These calculated values have been blurred a little, so none is exact.

If approximate r2SCAN is used for K migration by the interstitial mechanism in InGaZnO4 (P2/m, ordered crystalline, charge +1) (remark: r2SCAN's barrier changed by -0.36 eV from the smaller supercell to the larger, so it may not be converged in the cell's size; In r2SCAN a form with the displaced host atom further from the guest, or the host further rearranged, lies up to 0.2 eV below the lowest compact form), the resulting upper-bound migration barrier for 2D percolation within the (0 0 1) plane is 1.34 eV.
We report the approximate r2SCAN upper bound on the 3D migration barrier for Hf migration by the interstitial mechanism in ZnO (P63mc, wurtzite, charge +4) as about 1.86 eV.
We report the approximate r2SCAN upper bound on the 3D migration barrier for palladium diffusing interstitially in orthorhombic YF₃ (Pnma, doubly positive, unpaired electrons: 2) (remark: If the spin changes on the way, to 0 unpaired electrons, the barrier in HSE06 could be as low as 1.63 eV) as 2.28 eV.
For magnesium diffusing interstitially in polar orthorhombic HfO₂ (Pca2₁, doubly positive), the approximate r2SCAN upper bound on the 3D migration barrier is 4.20 eV.
The approximate r2SCAN functional places the upper bound on the 3D migration barrier for Fe migration by the interstitial mechanism in LaAlO3 (R-3c, rhombohedral, charge +3, unpaired electrons: 3) at 1.67 eV.
